A fitted model's guesses for known or invented materials (not first-principles results)

Calculations on P4/mmm TiAl (101) on top of I41/amd TaBO4 (100) with ML-r²SCAN+rVV10 with HSE06 band edges (remark: this method failed a lab check) yield an electron barrier height of 1.03 eV.
Calculations on Sc3GaTe [Cmcm] with ML-DFT-r2SCAN (remark: without LO-TO splitting) yield a highest Γ-point phonon frequency of 264 cm^-1.
Calculations on In on Nb's site in BaInNb2N5 [P63/mmc] (in the growth that favours it most) with ML-r²SCAN with HSE06 band edges (remark: further charges may be stable) yield a defect formation energy E^f for a mid-gap Fermi level of 2.57 eV.
Calculations on NaNbxSb1−xO3 (x = 0.25)/KNbO3, coherently strained to (001)-oriented Ba0.5Sr0.5TiO3 with an ML model of a dielectric-dependent hybrid + SOC (remark: this method failed a lab check) yield a ΔE_v (NaNb0.25Sb0.75O3 relative to KNbO3) of -0.50 eV.
Calculations on CaY2O4 [I-42d] with ML-DFT-HSE06 yield an estimated E_g of 5.70 eV.
With ML-DFT-HSE06, we obtain for Hg2InNbO6 [R-3] an estimated E_g of 2.59 eV.
With ML-HSE06 + SOC, we obtain for CdS0.4375Se0.5625/In0.375Al0.625As0.5Sb0.5 on InAs(110) (remark: this method failed a lab check) a ΔE_v (CdS0.4375Se0.5625 relative to In0.375Al0.625As0.5Sb0.5) of -1.21 eV.
With ML-DFT-HSE06, we obtain for a-SiAlOxNy (Si:Al = 97:3, O:N = 63:37) (remark: a learned potential made the glass) an estimated E_g (with band tails) of 4.65 eV.
Calculations on Fddd TiSi2 (010) on top of Ia-3 In2O3 (110) with ML-r²SCAN+rVV10 with HSE06 band edges (remark: this method failed a lab check) yield an electron barrier height of -0.37 eV.
With ML-DFT-r2SCAN, we obtain for the (111) surface of NaZn6O8 [Fm-3m] an E_vac − E_F of 5.27 eV.
Calculations on monolayer ZrS3 on TiSe2 with ML-r²SCAN+rVV10 yield an unrelaxed work of separation W_sep of 0.28 J m-2.
With ML-DFT-r2SCAN, we obtain for Sr2GaGe [Amm2] a ΔH_f of -0.65 eV atom⁻¹.